Estimates, from a fitted model

Columns: ML-estimated Poisson's ratio; ML-estimated modulus of elasticity [GPa]; ML-estimated shear modulus [GPa]
Ag0.8Cu0.2Br, 0.41 21 7.6
BaHgTe2, 0.29 39 15.2
Lu2O7Zr2, 0.27 240 94
CoGe2Y, 0.33 120 42.1
TiS0.94O0.06, 0.24 210 83
Im-3m Fe0.25Cu0.75, 0.33 140 51
YBNiN, 0.29 230 89
Ti5Pt0.4Sb2.6, 0.30 140 53